1. orthorhombic Ba3 Cd4 Pd4 [Immm], neutral barium vacancy (V(Ba)), Ba-rich: ML-r2SCAN E_form 2.68 eV
2. hexagonal Nb3 S6 V1 [P6322], neutral vanadium vacancy (Vac(V)), V-rich: ML-r2SCAN E_form 2.79 eV
3. rhombohedral O12 Pd1 Y7 [R3], neutral oxygen vacancy (V(O)), O-rich: ML-r2SCAN E_form 2.73 eV
4. Zr15SbO7N17 [P1], neutral N vacancy, N-rich: ML-r2SCAN E_form 1.24 eV
5. cubic F2 Sr1 [Fm-3m], neutral fluorine vacancy (V(F)), F-rich: ML-r2SCAN E_form 6.96 eV
6. monoclinic Bi10 O24 W3 [C2], neutral bismuth vacancy (V(Bi)), Bi-rich: ML-r2SCAN E_form 4.95 eV
7. rhombohedral Na1 S2 Sm1 [R-3m], neutral sulfur vacancy (V(S)), S-rich: ML-r²SCAN+rVV10 E_form 5.07 eV
8. orthorhombic Ba2 Ir1 O3 Sc1 [Cmcm], neutral iridium vacancy (V(Ir)), Ir-rich: ML-r2SCAN E_form 0.04 eV
9. triclinic Ag1 Al2 Ga2 Ir2 Y5 [P-1], neutral silver vacancy (V(Ag)), Ag-rich: ML-r2SCAN E_form 1.26 eV
10. rhombohedral C2 Se1 Zr1 [R-3m], neutral carbon vacancy (V(C)), C-rich: ML-r2SCAN E_form 0.46 eV
11. Ta2Pd [I4/mcm], neutral Pd vacancy, Pd-rich: ML-r2SCAN E_form 2.68 eV
12. tetragonal O32 Sn1 Ti15 [P-4m2], neutral oxygen vacancy (V(O)), O-rich: ML-r2SCAN E_form 3.05 eV
13. huntite-type YSc3(BO3)4, neutral oxygen vacancy (V(O)), O-rich: ML-r2SCAN E_form 6.52 eV
14. LaHfN2 [P63/mmc], neutral N vacancy, N-rich: ML-r2SCAN E_form 3.86 eV
15. monoclinic Na3 S8 Te1 Y3 [C2/m], neutral yttrium vacancy (V(Y)), Y-rich: ML-r²SCAN+rVV10 E_form 8.98 eV
16. orthorhombic Ge1 La1 Li1 O4 [Pbcn], neutral oxygen vacancy (V(O)), O-rich: ML-HSE06 E_form 3.88 eV